Estimated by a model fitted to DFT

formula, symmetry, case, functional, remark, result
α-Al2O3, -, C on Al's site next to P on O's site, ML-HSE06, -, binding energy (positive if they attract) (C_Al(-1) + P_O(-1) → C_Al–P_O(-2)) 2.88 eV
4H-SiC, P63mc, "vanadium (V, which isn't a vacancy) on C's site next to interstitial Co", ML-DFT-HSE06, -, binding energy of the complex (positive means attraction) for vanadium_C[0] + Coᵢ[0] -> (vanadium_C-Coᵢ)[0] 1.33 eV
wurtzite GaN, -, "extra, interstitial N atom beside Cu on the Ga site", ML-estimated HSE06, -, binding energy for E_F pinned at the conduction band's bottom 0.23 eV
diamond cubic Si, -, interstitial N beside a Pt atom occupying a Si site, estimated HSE06, -, binding energy (positive if they attract) (between neutral defects) 1.47 eV
β-Si3N4, -, In at a Si site paired with a N atom at an interstitial site, ML-predicted HSE06, -, binding energy at E_F = the conduction band's bottom -1.2 eV
germanium, -, Te_Ge-Ge_i pair, ML-estimated HSE06, -, binding energy (positive if they attract) (Te_Ge(+2) + Ge_i(0) → Te_Ge–Ge_i(+2)) 0.19 eV
ZnSe, -, "S(i), q = 0, zinc-blende", surrogate r2SCAN, -, activation energy for migration 0.67 eV
monoclinic HfO2, P21/c, 1NN complex of a vacant O site with Mo at a site normally held by Hf, surrogate HSE06, shallow levels aren't counted, thermodynamic +2/+1 level above the valence band 3.34 eV
rock-salt MgO, -, nearest-neighbor pair of a N atom occupying an O site and a Cu_Mg substitution, surrogate HSE06, shallow levels aren't counted, "+3/+2 level, VBM-referenced 0.57 eV"
alpha-quartz SiO2, P3221, first-neighbour pair formed by I on the O sublattice and the Cd-on-Si substitution, ML-estimated HSE06, -, binding energy (positive if they attract) (Cd_Si(+1) + I_O(+1) → Cd_Si–I_O(+2)) 4.09 eV
monoclinic ZrO2, -, W on Zr's site next to interstitial Mn, ML-HSE06, -, neutral-state association energy 0.53 eV
YF3, Pnma, "0 state of Cr_int, orthorhombic", ML-r2SCAN, -, migration energy 0.89 eV